Calculated results with some random noise added

Task: estimate the approximate r2SCAN meta-GGA result for As migration by the interstitial mechanism in BN (space group F-43m) (zinc-blende, charge +5) (remark: In r2SCAN a form with the displaced host atom further from the guest, or the host further rearranged, lies up to 1.0 eV below the lowest compact form).
Answer: migration barrier (in all three dimensions) 7.4 eV

Task: estimate the approximate HSE06 hybrid DFT result for the V_Si-Sb_Si complex in zinc-blende Si0.5Ge0.5 (compositionally ordered alloy) (remark: Sb_Si–v_Si(-2) can rearrange into a lower defect; Sb_Si–v_Si can rearrange into a lower defect).
Answer: binding energy (positive if they attract) (Fermi level at the conduction band's bottom) 1.46 eV